Estimates for ideal, clean interfaces

| Crystal | Method | Remark | Result |
|---|---|---|---|
| tetragonal Pd4S(001) covered by hexagonal Nb2GaC(0001) | ML-r2SCAN+rVV10 | - | ideal work of separation (W_sep) 4.78 J/m^2 |
| cubic PrPt2(110) covered by rhombohedral Ni3S2(10-11) | ML-r2SCAN+rVV10 | - | ideal work of separation (W_sep) 2.14 J/m^2 |
| V(110) deposited on Ta-terminated Ta2N(10−11) (ε-Fe2N structure) | ML-r2SCAN+rVV10 | this method has passed no lab check, and failed one on pairs that react | separation work 5.08 J/m^2 |
| orthorhombic Si2CN4(100) covered by cubic ZrC(100) | ML-r2SCAN+rVV10 | this method failed a lab check: work of separation | ideal work of separation (W_sep) 2.09 J/m^2 |
| hexagonal Mg(10-11) covered by cubic V(110) | ML-r2SCAN+rVV10 | - | ideal work of separation (W_sep) 2.63 J/m^2 |
| hexagonal SrAgP(10-14) covered by cubic NbN(100) | ML-r2SCAN+rVV10 | this method failed a lab check: work of separation | ideal work of separation (W_sep) 0.98 J/m^2 |
| tetragonal Pt2Si(100) covered by cubic ErMg(100) | ML-r2SCAN+rVV10 | - | ideal work of separation (W_sep) 3.8 J/m^2 |
| tetragonal SrZnF4(001) covered by orthorhombic Cs2S(100) | ML-r2SCAN+rVV10 | - | ideal work of separation (W_sep) 0.33 J/m^2 |
| Pd(111) deposited on Ti-terminated Ti2SnC(0001) (211 MAX structure) | ML-r2SCAN+rVV10 | this method has passed no lab check, and failed one on pairs that react | separation work 5.48 J/m^2 |
| orthorhombic TaB(010) covered by hexagonal Cr2AlC(0001) | ML-r2SCAN+rVV10 | - | ideal work of separation (W_sep) 6.1 J/m^2 |
| rhombohedral RbErS2(0001) covered by cubic ScSb(100) | ML-r2SCAN+rVV10 | this method failed a lab check: work of separation | ideal work of separation (W_sep) 0.24 J/m^2 |
| Sn(100) on Ni2Si(101) (Co2Si structure) | ML-r2SCAN+rVV10 | this method has passed no lab check, and failed one on pairs that react | separation work 2.04 J/m^2 |
| I41/amd CaCrO4(101) on R-3c GaF3(10-14) | ML-r2SCAN+rVV10 | - | ideal work of separation (W_sep) 0.97 J/m^2 |
| orthorhombic Si2N2O(010) covered by trigonal SrGeTeO6(0001) | ML-r2SCAN+rVV10 | - | ideal work of separation (W_sep) 2.09 J/m^2 |
| cubic PdSb2(111) covered by cubic ZrMo2(111) | ML-r2SCAN+rVV10 | - | ideal work of separation (W_sep) 4.17 J/m^2 |
| rhombohedral YOF(0001) covered by orthorhombic MoGe2(101) | ML-r2SCAN+rVV10 | this method failed a lab check: work of separation | ideal work of separation (W_sep) 0.6 J/m^2 |